Source of all values: a machine-learned model estimating the named method's output, not calculations or measurements. Some random noise has been added.

The entry for the vanadium interstitial bound to a vacancy decorated with three Te on adjacent substitutional sites in diamond-cubic Ge (Fd-3m) records the ML-HSE06 trap binding energy (last interstitial only, all species neutral, positive if trapped) as 1.9 eV.
Checked the ML-HSE06 pair binding energy for neutral pair from neutral constituents (energy cost of separating the pair) for germanium replacing zinc neighboring vanadium in an interstitial position in ZnTe (F-43m) and got about 1.3 eV.
Q: What is the ML-HSE06 E$_{b}$ for neutral defects (energy cost of separating the pair) for Cd substituting for Si complexed with Mg substituting for Si in zincblende SiGe (F$\bar{4}$3m, ordered alloy phase)? A: 0.8 eV.
For the pair binding energy for neutral defects (> 0 is attractive) for a defect pair of antimony at the oxygen position and sodium at the copper position in cuprite cuprous oxide, the ML-HSE06 value is -0.5 eV.
Note on C incorporated on the As sublattice neighboring W in an interstitial position in cubic AsB (F-43m): binding energy of the complex (energy released on pairing) for neutral defects with ML-HSE06 is 2.0 eV.
ML-r2SCAN predicts the interfacial dopant segregation energy for a substitutional sulfur atom at the TiSi/SiGe(110) interface (remark: an idealized interface) to be about -2.6 eV.
For a single zirconium adatom and a single nitrogen atom replacing Se side by side in WSe2 monolayer, ML-HSE06 gives the neutral complex binding energy as 2.5 eV.
The ML-r2SCAN number for the work of separation of a layer of Ga(010) on a substrate of MgF2(110) with 12.6 atoms of titanium per square nanometre sandwiched between them (remark: not checked against measurements) is 0.6 J m-2.
For the CoSi2/Si(110) heterointerface hosting a single cobalt interstitial (remark: an idealized interface), the ML-r2SCAN dopant segregation energy (positive if the dopant prefers the semiconductor interior to every interface site) is -2.0 eV.
For the bulk-to-interface transfer energy (dopant energy at the best interface site minus that in the semiconductor) for nickel at an interstitial site at the interface that Ge(110) forms with Ni3Ge (Cu3Au type) (remark: an idealized interface), the ML-r2SCAN value is about -1.5 eV.
Checked the ML-r2SCAN relaxed work of separation for an overlayer of Pt(001) on baddeleyite-type HfO2(-111) with a sheet density of 7.6e14 oxygen atoms per cm² at the buried interface (remark: not checked against measurements) and got about 0.69 J m-2.
ML-r2SCAN | a film of Ru(0001) on YF3(001) with 8.0e14 atoms/cm² of manganese at the interface (remark: not checked against measurements) | relaxed interfacial work of separation | about 1.0 J m-2
[ML-r2SCAN+rVV10] The relaxed interfacial work of separation for Al(111)/AlN(10-10) with 11.3 atoms of boron per square nanometre between film and substrate (remark: this method failed its lab check) is 2.87 J m-2.
Our ML-HSE06 estimate of the binding energy (positive if they attract) (between neutral defects) for a missing Zn atom paired with interstitial Au in ZnO (zinc oxide) is 3.85 eV.
At the ML-r2SCAN level, the best-site segregation energy (interface minus semiconductor interior) for aluminum on a host lattice site at the plane of contact between Mo and SiGe(100) (remark: an idealized interface) is -1.0 eV.
